This document contains no calculations or measurements, only machine-learned estimates of what each named method would give. Some random noise has been added.

Going by estimated DFT-r2SCAN, the relaxed separation work (lower of the values for leaving the impurity on the film or on the substrate) for Cu(001) deposited over Ti at a dose of 2.8e14 cm^-2 on VN(110) (remark: not checked against measurements) should be 2.5 J/m2.
The estimated DFT-r2SCAN work of separation for the La(001)/Hf-terminated SrHfO$_{3}$(101) interface after the addition of C at an areal density of 5.3 nm^-2 (remark: not checked against measurements) is 1.4 J/m2.
For Au(001) on Si-terminated CoSi(111) with F at 0.94 monolayer coverage where the two meet (remark: this method has passed no lab check, and failed one on pairs that react), the film-substrate work of separation (including relaxation, with the impurity remaining on the surface where it is more stable) expected from estimated r²SCAN+rVV10 is about 0.5 J/m2.
We consider the carbon–niobium complex (C_i–Nb_i) in diamond-cubic Ge, for which the estimated DFT-HSE06 binding energy E_b (positive means attraction) for neutral pair from neutral constituents is 2.1 eV.
The value we adopt for the estimated DFT-HSE06 binding energy for neutral pair from neutral constituents (positive if bound) of a vacancy of La next to Si on O's site in hexagonal La2O3 (P-3m1) is 5.06 eV.
The short answer is that the estimated DFT-HSE06 binding energy (positive if they attract) (between neutral defects) for substitutional Be on the Ge site neighboring substitutional Al on the Si site (Be$_{Ge}$–Al$_{Si}$) in zinc blende Si$_{0.5}$Ge$_{0.5}$ (F$\bar{4}$3m, #216, alloy in an ordered configuration) is 0.3 eV.
Result for one Zn atom in an interstitial position bound to a dopant-vacancy complex of composition Se3V in diamond cubic Si (Fd-3m), estimated DFT-HSE06 level, capture energy (drop in energy on adding one neutral interstitial to the neutral cluster): 2.9 eV.
In estimated r²SCAN+rVV10, the work of separation (relaxed separated slabs minus the joined interface, per unit area, with the impurity on its preferred side) associated with the Bi(0001)/Ta-terminated TaB$_{2}$(0001) junction incorporating an amount of F equivalent to 1.71 ML (remark: this method has passed no lab check, and failed one on pairs that react) is 0.5 J/m2.
As for the complex formed when the Nb interstitial joins a monovacancy with one Sb substituted in its first shell in Si (silicon) (remark: all defects neutral), the interstitial-to-cluster binding energy with estimated DFT-HSE06 comes out at 3.0 eV.
